Estimates, from a fitted model

# ML-estimated band gap [eV]; ML-estimated rigidity [GPa]
La₂Te₄Zn 1.0, 21.6
Cu₃Li₀.₉Na₀.₁Sn₂O₆ 2.3, 42.0
F₂KO₄SSb 4.7, 11.1
CaDy₃Mn₂Sb₅ 0.24, 32.0
NaDy₀.₅Er₀.₅O₂ 5.7, 60
Ba₃Gd₂P₄Se₁₆ 2.3, 14.1
Gd₂S₆SrTi 1.1, 35.0
GdTbW2O9 4.1, 53
Ca₃O₉Ta₂Zn 4.5, 70
MgN₂SrZn 2.2, 64
GaSb0.88As0.12 0.64, 34.7
SnN0.08C0.92 1.1, 71
Mo₀.₂₅W₀.₇₅O₃ 2.6, 65
Ba₂CdSb₂ 0.75, 18.7
Br3Nd3O6S 4.9, 28.5
Ge₂S₅Sb₂ 1.6, 18.1
Tl2TbP2S7 2.5, 14.5
CuGa₀.₆In₀.₄Se₂ 1.3, 26.1
Ag₄S₄Si 2.3, 10.4
AgP 1.1, 24.3
Y₀.₇₅Dy₀.₂₅Ga₃B₄O₁₂ 6.1, 71
LaNbO₆Sr₂ 4.0, 57
Cu₃O₁₀S₃ (P2₁) 3.3, 23.9
TaCNCl2F2O (P63/m) 3.5, 7.4